Estimates for ideal, clean interfaces

Co2AlSi2(0001) (P-3m1) with a Nb3Si2(110) (P4/mbm) overlayer by estimated r2SCAN+rVV10 => work of interfacial separation 4.1 J m-2
K2HgO2(110) (I4/mmm) with an InGaN2(010) (Pmc2_1) [wurtzite (10-10)] overlayer by estimated r2SCAN+rVV10 => work of interfacial separation 0.9 J m-2
Ta6S(10-1) (C2/c) with a Mo3Te4(10-11) (R-3) overlayer by estimated r2SCAN+rVV10 => work of interfacial separation 1.8 J m-2
Pm-3m LaMg(110) on Pnma Sr3SiO(001) by estimated r2SCAN+rVV10 (remark: this method failed a lab check: work of separation) => work of interfacial separation 0.7 J m-2
P-6m2 TaN(10-10) on F-43m InAs(110) by estimated r2SCAN+rVV10 (remark: this method failed a lab check: work of separation) => work of interfacial separation 0.6 J m-2
Sn(100) on Si2N2O(110) (sinoite structure) by estimated r2SCAN+rVV10 (remark: this method failed its lab check) => work of separation (WoS) 1.1 J m-2
Co(0001) on B-ended Ta2B(001) (CuAl2 structure) by estimated r2SCAN+rVV10 (remark: this method has passed no lab check, and failed one on pairs that react) => work of separation (WoS) 4.8 J m-2
Ni3B(010) (Pnma) with a ScAl3(111) (Pm-3m) overlayer by estimated r2SCAN+rVV10 => work of interfacial separation 4.6 J m-2
SrMg2As2(10-11) (P-3m1) with a MnTe(10-10) (P6_3/mmc) overlayer by estimated r2SCAN+rVV10 => work of interfacial separation 0.4 J m-2
YSi2(10-11) (P6/mmm) with a NbTe2(20-1) (C2/m) overlayer by estimated r2SCAN+rVV10 => work of interfacial separation 0.6 J m-2
Pm-3m MgAg(111) on Pmmn RuB2(110) by estimated r2SCAN+rVV10 => work of interfacial separation 2.4 J m-2
SnO2(100) (P4_2/mnm) with a GaF3(0001) (R-3c) overlayer by estimated r2SCAN+rVV10 => work of interfacial separation 1.2 J m-2